Surrogate-model predictions

When the wurtzite-structured AlN(101̄0)–Cd(0001) interface is calculated with ML-r2SCAN+rVV10 (remark: this method failed its lab check), the work of separation W_sep is 1.2 J/m2.

We ran ML-r2SCAN+rVV10 on a SrGa₂Te₄(110)/InGaO₃(101̄0) junction and found that its work of separation W_sep is 1.09 J/m2.